# Estimates from a network trained on simulations for possibly hypothetical materials (not simulated directly)

orthorhombic Sr-Ni-Sn-Ir compound Sr$_{2}$Ni$_{6}$SnIr$_{2}$ (space group Amm2, #38)
functional: ML-r²SCAN
cohesive energy (E$_{coh}$): 4.6 eV atom⁻¹

Sc2Ag3Ga (space group Pmm2)
functional: ML-r²SCAN
cohesive energy (E$_{coh}$): 3.5 eV atom⁻¹

hexagonal TiTa$_{4}$Se$_{2}$S$_{6}$ (space group P6$_{3}$/mmc, #194)
functional: ML-r²SCAN+rVV10
cohesive energy (E$_{coh}$): 6.1 eV atom⁻¹

orthorhombic Y-Tl-Sn compound Y$_{3}$Tl$_{9}$Sn$_{2}$ (space group Immm, #71)
functional: ML-r²SCAN
cohesive energy (E$_{coh}$): 2.9 eV atom⁻¹

cubic Ba$_{3}$AsCl$_{3}$ (space group Pm$\bar{3}$m, #221)
functional: ML-r²SCAN+rVV10
cohesive energy (E$_{coh}$): 4.3 eV atom⁻¹

monoclinic Ba-Ru-Al compound BaRu$_{2}$Al$_{2}$ (space group C2/m, #12)
functional: ML-r²SCAN
cohesive energy (E$_{coh}$): 4.7 eV atom⁻¹

LiCoGe5 (space group C2)
functional: ML-r²SCAN+rVV10
cohesive energy (E$_{coh}$): 3.9 eV atom⁻¹

trigonal CdHgTeS (space group P3m1, #156)
functional: ML-r²SCAN
cohesive energy (E$_{coh}$): 2.1 eV atom⁻¹

hexagonal Sr-Au compound Sr$_{7}$Au$_{3}$ (space group P6$_{3}$mc, #186)
functional: ML-r²SCAN+rVV10
cohesive energy (E$_{coh}$): 3.0 eV atom⁻¹

trigonal copper chromium ruthenium oxide (CuCrRuO$_{6}$) (space group P$\bar{3}$1c, #163)
functional: ML-r²SCAN
cohesive energy (E$_{coh}$): 4.6 eV atom⁻¹

Cs2Ag4Zn2O5 (space group P-6)
functional: ML-r²SCAN+rVV10
cohesive energy (E$_{coh}$): 3.3 eV atom⁻¹

monoclinic C$_{11}$Ni$_{10}$N$_{2}$O$_{3}$ (space group P2$_{1}$/m, #11)
functional: ML-r²SCAN+rVV10
cohesive energy (E$_{coh}$): 5.8 eV atom⁻¹